Learned estimates of DFT results (not calculations).

Mn2PCl2 [C2/m] by ML-r²SCAN+rVV10 (remark: without LO-TO splitting) → highest-frequency Γ mode without LO–TO splitting 380 1/cm
cubic Mo₃Ge(100) on top of hexagonal CuScO₂(112̄0) by ML-r²SCAN+rVV10 with HSE06 band edges (remark: this method failed a lab check) → barrier height ΦBn 1.7 eV
monolayer GeSe on In(101) by ML-r²SCAN+rVV10 with HSE06 band edges (remark: this method failed a lab check) → barrier height ΦBn 0.7 eV
KNa3(N3)4 [P422] by ML-r2SCAN meta-GGA → bulk modulus B 29 GPa